crystal, symmetry, method, B [GPa]
tetragonal Cu7CdTi8O24 (copper cadmium titanium oxide), #107, ML-r²SCAN, 174